Machine-learning estimates, not calculations

Hf(10$\bar{1}$0) covered by Na(110) by ML-estimated r2SCAN+rVV10 -> ideal work of separation (W$_{sep}$) 1.2 J/m2